Approximate values from a learned model for materials that may not exist

ML-r2SCAN meta-GGA predicts that NaNb3O8 (Cm) has a mean vibrational frequency of 359 cm-1. ML-r2SCAN meta-GGA gives scandium gallium chloride (Sc4GaCl6) (Pbam) a mean vibrational frequency of 182 cm-1. ML-r2SCAN meta-GGA gives Ba3 Fe1 Pt2 Si6 (P6/mmm) a mean vibrational frequency of 184 cm-1. ML-r2SCAN+rVV10 predicts that Cd1 In4 Sb4 Se1 (R3m) has a mean vibrational frequency of 117 cm-1. ML-r2SCAN+rVV10 gives Ca3 Ge1 Se4 (P4/mmm) a mean vibrational frequency of 141 cm-1. ML-r2SCAN meta-GGA gives C4 Cu1 O12 Tb2 (P-1) a mean vibrational frequency of 566 cm-1. ML-r2SCAN meta-GGA predicts that magnesium orthogermanate (P21/c) has a mean vibrational frequency of 403 cm-1. ML-r2SCAN+rVV10 gives O6 Rh1 Sb3 (R-3m) a mean vibrational frequency of 330 cm-1. ML-r2SCAN meta-GGA gives Ca5Ti2N6 (P-1) a mean vibrational frequency of 338 cm-1. ML-r2SCAN meta-GGA gives Ga4 K7 Mn4 S12 Sb3 Se2 (P-1) a mean vibrational frequency of 167 cm-1. ML-r2SCAN meta-GGA gives gallium hafnium oxide (Ga2HfO5) (C2/c) a mean vibrational frequency of 367 cm-1. ML-r2SCAN meta-GGA predicts that hafnium monosilicide (Cmcm) has a mean vibrational frequency of 237 cm-1. ML-r2SCAN+rVV10 predicts that Ag3 B4 Li4 O1 Se13 Ta1 (P1) has a mean vibrational frequency of 243 cm-1. ML-r2SCAN meta-GGA predicts that K3GaB4O9 (P21/m) has a mean vibrational frequency of 531 cm-1. ML-r2SCAN meta-GGA gives LaY7Zr8W4Se4 (P-1) a mean vibrational frequency of 138 cm-1. ML-r2SCAN meta-GGA gives Co1 Ge2 Ni2 Rh1 S8 (P2/m) a mean vibrational frequency of 238 cm-1. ML-r2SCAN meta-GGA predicts that LaTiTaO6 (P312) has a mean vibrational frequency of 351 cm-1. ML-r2SCAN meta-GGA gives Y2AlSbO7 (Imma) a mean vibrational frequency of 387 cm-1. ML-r2SCAN meta-GGA gives gallium fluoride (Cmcm) a mean vibrational frequency of 316 cm-1. ML-r2SCAN+rVV10 predicts that dysprosium iron selenide (Dy6FeSe2) (P-62m) has a mean vibrational frequency of 109 cm-1. ML-r2SCAN meta-GGA gives Ca2Ti4O9F2 (C2/m) a mean vibrational frequency of 361 cm-1. ML-r2SCAN meta-GGA predicts that BaAl4S7 (Pmn21) has a mean vibrational frequency of 262 cm-1. ML-r2SCAN+U predicts that Al2 Ba1 O14 P4 (C2/c) has a mean vibrational frequency of 535 cm-1. ML-r2SCAN meta-GGA predicts that Ge2VN4 (P63/mmc) has a mean vibrational frequency of 450 cm-1. ML-r2SCAN meta-GGA predicts that LaY3Ni4Ir2 (Cm) has a mean vibrational frequency of 133 cm-1. ML-r2SCAN meta-GGA predicts that scandium thorium sulfide (Sc2ThS5) (Pnma) has a mean vibrational frequency of 210 cm-1. ML-r2SCAN meta-GGA predicts that intermetallic CoAl12 (Im-3) has a mean vibrational frequency of 242 cm-1. ML-r2SCAN meta-GGA gives AmB3O6 (P21/c) a mean vibrational frequency of 605 cm-1. ML-r2SCAN meta-GGA predicts that Ga1 Mg2 N4 P1 (Pmn21) has a mean vibrational frequency of 494 cm-1. ML-r2SCAN meta-GGA predicts that strontium copper fluoride (Sr2CuF6) (Cmce) has a mean vibrational frequency of 236 cm-1. ML-r2SCAN+U gives lanthanum iron indium oxide (La2FeInO6) (R-3) a mean vibrational frequency of 291 cm-1. ML-r2SCAN meta-GGA predicts that As1 Cd1 F11 Pb2 (C2/m) has a mean vibrational frequency of 260 cm-1.